ZnO–In0.125Al0.25Ga0.625N heterointerface, strained to GaN (0001) / ML-HSE06 + SOC (remark: this method failed a lab check) / conduction band offset (second layer relative to the first layer) 0.28 eV
Zn0.5Mg0.5S0.5Se0.25Te0.25–Mg0.3125Zn0.6875Se heterointerface, strained to GaAs (001) / ML-HSE06 + SOC (remark: this method failed a lab check) / conduction band offset (second layer relative to the first layer) -0.20 eV
In0.8125Ga0.1875As0.6875P0.3125/In0.375Ga0.625As on GaAs(110) / ML-HSE06 + SOC (remark: this method failed a lab check) / conduction band offset (second layer relative to the first layer) 0.07 eV
Zn0.8125Mg0.1875O–AlN heterointerface, strained to ZnO (0001) / ML-HSE06 + SOC (remark: this method failed a lab check) / conduction band offset (second layer relative to the first layer) 1.40 eV
GaAs0.75P0.25/AlAs on GaAs(001) / ML-HSE06 + SOC (remark: this method failed a lab check) / conduction band offset (second layer relative to the first layer) -0.06 eV
Ga0.8125Al0.1875N–AlP heterointerface, strained to GaN (10−10) / ML-HSE06 + SOC (remark: this method failed a lab check) / conduction band offset (second layer relative to the first layer) -0.34 eV
Ge0.09375Si0.90625–Si heterointerface, strained to Si0.75Ge0.25 (001) / ML-HSE06 + SOC (remark: this method failed a lab check) / conduction band offset (second layer relative to the first layer) -0.08 eV
Ga0.875Al0.125N–Ga0.875In0.125N heterointerface, strained to Al0.5Ga0.5N (10−10) / ML-HSE06 + SOC (remark: this method failed a lab check) / conduction band offset (second layer relative to the first layer) -0.48 eV